Learned estimates of DFT results for real and hypothetical materials.

* aluminum oxide (space group R-3c), point defect Mg_Al: an ML model of the study of a defect (r2SCAN, against HSE06's band edges) (remark: further charges may be stable) ΔEf of the defect at midgap under optimal growth conditions for its formation -0.51 eV
* BeMg2MoO6 (space group P2_1/c): ML-r2SCAN meta-GGA hole effective mass 3.7 m_e
* SrTi(PO4)2 (space group Iba2): ML-HSE06 hybrid DFT ε∞ 3.13
* Ge(CN2)2 (space group Pn-3m): ML-r2SCAN meta-GGA hole effective mass 2.95 m_e